Machine-learning estimates, not calculations

At the ML-predicted DFT-HSE06 level, the Re–vacancy pair moving on the Si sublattice in diamond-cubic silicon [Fd-3m, #227] (net charge 0) shows a migration barrier of 1.92 eV.
At the surrogate DFT-HSE06 level, the Zn-Be pair (Zn_Al–Be_Al) in alpha-aluminium oxide shows an E_bind (Fermi energy at mid-gap, > 0 is attractive) of -0.41 eV.